According to ML-HSE06, H26C26N4O3 (space group P4/nmm) has a high-frequency dielectric constant of 2.77.

At the ML-HSE06 level, RaSr4V2TeO12 (space group P2_1/m) shows a high-frequency dielectric constant of 3.49.

According to ML-r2SCANh, TiSnO4 (space group Cmmm) has a high-frequency dielectric constant of 4.87.

According to ML-r²SCAN, Cu6SnWSe8 (space group F-43m) has a r2SCAN high-frequency relative permittivity of 9.3.

At the ML-HSE06 level, Sr3CoIrO6 (space group C2/c) shows a high-frequency dielectric constant of 4.38.

At the ML-r2SCANh level, Li2MgTi3O8 (space group P4_332) shows a high-frequency dielectric constant of 4.02.

According to ML-r²SCAN, SrLi2Cd3Se3S2 (space group R-3) has a r2SCAN high-frequency relative permittivity of 5.31.

At the ML-HSE06 level, Na3ErNb2O8 (space group P21/c) shows a high-frequency dielectric constant of 3.27.

At the ML-HSE06 level, SrHfS3 (space group P2_1/m) shows a high-frequency dielectric constant of 5.79.

According to ML-r2SCAN0, ScB3O6 (space group Ibam) has a high-frequency dielectric constant of 2.93.

At the ML-r2SCAN and r2SCAN+rVV10 level, Ba2ZnO3 (space group P2/c) shows a high-frequency dielectric constant of 3.99.

At the ML-HSE06, on the structure from r2SCAN+U level, Na2AcPuO6 (space group P2_1/c) shows a high-frequency dielectric constant of 3.99.

According to ML-HSE06, LaAl3Te6 (space group C2/m) has a high-frequency dielectric constant of 6.75.

According to ML-HSE06, Na2CoGeO4 (space group P6_3cm) has a high-frequency dielectric constant of 2.81.

At the ML-r2SCAN and r2SCAN+rVV10 level, Mg5TeAsSe5 (space group P21) shows a high-frequency dielectric constant of 6.06.

According to ML-HSE06, Ca2SrSi6O12N2 (space group P-3) has a high-frequency dielectric constant of 2.81.

At the ML-r2SCAN and HSE06 level, Na4Ni6F25 (space group C2/c) shows a high-frequency dielectric constant of 2.63.

At the ML-HSE06 level, Zn2ScTi2NbO10 (space group C2/c) shows a high-frequency dielectric constant of 4.51.

According to ML-HSE06, LiMg7GeV15O32 (space group P1) has a high-frequency dielectric constant of 4.29.

At the ML-r2SCAN+U and HSE06 level, Mn3GeOF6 (space group P-1) shows a high-frequency dielectric constant of 2.72.

At the ML-HSE06 level, BiAl3Te6 (space group P-31c) shows a high-frequency dielectric constant of 8.1.

According to ML-r2SCAN+U and HSE06, TiPoO4 (space group Pnc2) has a high-frequency dielectric constant of 5.95.

At the ML-r2SCAN and PBEsol+U level, PdSGeO6 (space group P4_2nm) shows a high-frequency dielectric constant of 6.70.

According to ML-HSE06, LiGeSbTe3 (space group P1) has a high-frequency dielectric constant of 22.5.